# Learned estimates of DFT results for real and hypothetical materials (not calculations)

Crystal & Space group & Method & Remark & Maximum zone-center phonon frequency (no LO-TO splitting) [cm⁻¹] \\
\hline
RbAgYBr5 & C2/c & ML-r²SCAN+rVV10 & without LO-TO splitting & 203 \\
cubic Co$_2$ZrSn & Fm$\bar{3}$m, #225 & ML-r2SCAN & without LO-TO splitting & 210 \\
orthorhombic CsMoO$_2$(AsO$_4$) & Pnma, #62 & ML-r2SCAN & without LO-TO splitting & 1013 \\
zircon-type YVO$_4$ & - & ML-r2SCAN & without LO-TO splitting & 912 \\
PtBrCl & R-3m & ML-r²SCAN+rVV10 & without LO-TO splitting & 292 \\
RbAlTe2 & I-42d & ML-HSE06+D3 & without LO-TO splitting & 352 \\
monoclinic BaMgVF$_6$ & C2/c, #15 & ML-r²SCAN+U & without LO-TO splitting & 509 \\
tetragonal BaMgSi$_2$P$_4$ & I$\bar{4}$, #82 & ML-r2SCAN & without LO-TO splitting & 487 \\
orthorhombic Y$_3$NbO$_7$ & Pnma, #62 & ML-r2SCAN & without LO-TO splitting & 856 \\
monoclinic Sc$_6$SnSe$_5$ & C2/m, #12 & ML-r²SCAN+rVV10 & without LO-TO splitting & 266 \\
triclinic BiMg$_2$MnO$_6$ & P1, #1 & ML-r²SCAN+U & without LO-TO splitting & 654 \\
tetragonal Tl$_2$MgSnTe$_4$ & I$\bar{4}$2m, #121 & ML-r²SCAN+rVV10 & without LO-TO splitting & 256 \\
rhombohedral Ca$_{13}$In$_6$GeP$_{16}$ & R32, #155 & ML-r2SCAN & without LO-TO splitting & 340 \\
NbGeAs & Pnma & ML-r2SCAN & without LO-TO splitting & 282 \\
orthorhombic YScTe$_3$ & Fddd, #70 & ML-r²SCAN+rVV10 & without LO-TO splitting & 237 \\
Hf3TiO2N4 & Ibca & ML-HSEsol & without LO-TO splitting & 804 \\